ML-DFT-r2SCAN gives amorphous Fe81B14Cr5 (remark: a learned potential made the glass) a formation energy of 0.10 eV atom⁻¹. ML-r2SCAN+rVV10 gives Al27.4Zr10.8Hf6.7O13.2N41.9 glass (remark: a learned potential made the glass) a formation energy of -1.91 eV atom⁻¹. ML-r2SCAN+rVV10 predicts that germanium-antimony-tellurium glass (19 at.% Ge, 6 at.% Sb and 75 at.% Te) (remark: a learned potential made the glass) has a formation energy of 0.07 eV atom⁻¹. ML-r2SCAN+rVV10 predicts that hafnium-nitrogen-hydrogen glass (52 at.% Hf, 18 at.% N and 30 at.% H, ρ = 2.288 g/cm³) (remark: a learned potential made the glass) has a formation energy of -0.88 eV atom⁻¹. ML-r2SCAN+rVV10 predicts that Pb44Ca6O50 glass (remark: a learned potential made the glass) has a formation energy of -1.40 eV atom⁻¹. ML-r2SCAN+rVV10 gives Hf20.8Al12.8Sr2.9O63.6 glass (remark: a learned potential made the glass) a formation energy of -3.56 eV atom⁻¹. ML-r2SCAN+rVV10 gives glassy 28.2La2O3-39.7TiO2-32.1HfO2 (mol%) (remark: a learned potential made the glass) a formation energy of -3.67 eV atom⁻¹. ML-r2SCAN+rVV10 predicts that amorphous Ge28Se19Te28S25 (remark: a learned potential made the glass) has a formation energy of -0.13 eV atom⁻¹. ML-r2SCAN+rVV10 gives Si21.3P8Sr4O66.7 glass (remark: a learned potential made the glass) a formation energy of -2.86 eV atom⁻¹. ML-r2SCAN+rVV10 gives titanium-manganese-silicon-nitrogen glass (25 at.% Ti, 12 at.% Mn, 35 at.% Si and 28 at.% N, ρ = 2.686 g/cm³) (remark: a learned potential made the glass) a formation energy of -0.72 eV atom⁻¹. ML-r2SCAN+rVV10 gives amorphous Ni72Ta23Hf5 oxide (remark: a learned potential made the glass) a formation energy of -2.22 eV atom⁻¹. ML-r2SCAN+rVV10 gives SiN1.222 glass (ρ = 2.513 g/cm³) (remark: a learned potential made the glass) a formation energy of -0.92 eV atom⁻¹.